Machine-learning estimates for materials that may not exist (not first-principles results)

When MgHgSn2P4 (space group R3c) is calculated with ML-r2SCAN+rVV10 (remark: without LO-TO splitting), the highest optical phonon frequency at Γ is 381 1/cm. We ran ML-DFT (r2SCAN) on YAl2 (space group P6_3/mmc) (remark: without LO-TO splitting) and found that its highest optical phonon frequency at Γ is 371 1/cm. We ran ML-hybrid DFT (HSE06) on In4Sc4GaAl7O24 (space group P-1) (remark: without LO-TO splitting) and found that its highest optical phonon frequency at Γ is 803 1/cm. When LiPr2RuO6 (space group P2) is calculated with ML-DFT (r2SCAN) (remark: without LO-TO splitting), the highest optical phonon frequency at Γ is 696 1/cm. When CsGe2O4 (space group P-1) is calculated with ML-r2SCAN+rVV10 (remark: without LO-TO splitting), the highest optical phonon frequency at Γ is 890 1/cm. When Bi4H3AuC4 (space group C2/c) is calculated with ML-r2SCAN+rVV10 (remark: without LO-TO splitting), the highest optical phonon frequency at Γ is 2863 1/cm. We ran ML-DFT (r2SCAN) on Ba(BF4)3 (space group P6_3/m) (remark: without LO-TO splitting) and found that its highest optical phonon frequency at Γ is 1056 1/cm. We ran ML-r2SCAN+rVV10 on Sr4P2Te (space group Fd-3m) (remark: without LO-TO splitting) and found that its highest optical phonon frequency at Γ is 259 1/cm. We ran ML-hybrid DFT (HSE06) on TlV3O8 (space group C2/c) (remark: without LO-TO splitting) and found that its highest optical phonon frequency at Γ is 1064 1/cm. When Cs2NpF6 (space group P-3m1) is calculated with ML-DFT (r2SCAN) (remark: without LO-TO splitting), the highest optical phonon frequency at Γ is 501 1/cm. When Bi7ScW12O48 (space group R3) is calculated with ML-hybrid DFT (HSE06) (remark: without LO-TO splitting), the highest optical phonon frequency at Γ is 1041 1/cm. We ran ML-DFT (r2SCAN) on Ga4SnAs2Te (space group I-42m) (remark: without LO-TO splitting) and found that its highest optical phonon frequency at Γ is 258 1/cm.